Approximate values: calculated results with some random noise added.

Note on Be incorporated on Al or Ga sites at the Al0.25Ga0.75As/GaAs(001) heterojunction interface (1.56×10¹⁴ cm⁻²): energy of segregation to the interface from within Al0.25Ga0.75As with approximate r²SCAN is about -0.1 eV.
Our approximate HSE06 estimate of the impurity energy at the interface relative to the Si interior for substitutional Pb on the Si site at the GaP/Si(001) interface (1.69×10¹⁴ cm⁻²) is about -0.04 eV.
This section concerns Sb in place of Ge or Si at the interface of Ge on Si0.25Ge0.75(001) (0.79×10¹⁴ per cm²) (remark: the alloy is an ordered stand-in), whose impurity energy at the interface relative to the Ge interior in approximate r²SCAN is about 0.1 eV.
The approximate r²SCAN value of the impurity energy at the interface relative to the Si interior for substitutional Zn on the Si site at the GaP/Si(001) interface (1.69×10¹⁴ cm⁻²) is -0.87 eV.
Here the energy of segregation to the interface from within In0.25Ga0.75N for selenium occupying the nitrogen site at the boundary between the In0.25Ga0.75N layer and the underlying GaN(0001) (2.85×10¹⁴ cm⁻²) is given by approximate HSE06 as about -0.1 eV.
Q: What is the approximate r²SCAN energy of segregation to the interface from within Si0.5Ge0.5 for interstitial Na at the Si0.5Ge0.5/Si(111) interface (1.95×10¹⁴ cm⁻²) (remark: the alloy is an ordered stand-in)? A: -0.04 eV.
What does approximate r²SCAN give for the impurity energy at the interface relative to the Ge interior of Zn substituting for Ge or Si at the interface between Si0.5Ge0.5 and the Ge(001) substrate (1.55×10¹⁴ cm⁻²) (remark: the alloy is an ordered stand-in)? 0.02 eV.
Next is indium occupying Ge or Si lattice sites at the interface of Si0.5Ge0.5 on (111)-oriented silicon (1.95×10¹⁴ cm⁻²) (remark: the alloy is an ordered stand-in), where approximate r²SCAN puts the energy of segregation to the interface from within Si0.5Ge0.5 at about 0.12 eV.
